Predictions of a model fitted to DFT (not first-principles results):

C26H24CuI2N4O8 (P-1); ML-r2SCAN+rVV10; E_f -0.22 eV atom⁻¹
Li2ScBr5 (R-3); ML-r2SCAN+rVV10; E_f -1.85 eV atom⁻¹
Pr2OsC2 (Pnma); ML-r²SCAN; E_f -0.33 eV atom⁻¹
Mn4ZnCuPd8Pt8 (Cm); ML-r²SCAN; E_f -0.39 eV atom⁻¹